Surrogate-model predictions

formula, space group, case, method, migration barrier [eV]
polar orthorhombic hafnium dioxide, Pca2₁, "Asᵢ migration, charge state +3", ML-r²SCAN, 2.07